ML-DFT-r2SCAN gives YbIr2Al10 (Cmcm) an interband part of Im ε(ω) at a photon energy of 1.25 eV of 33.1.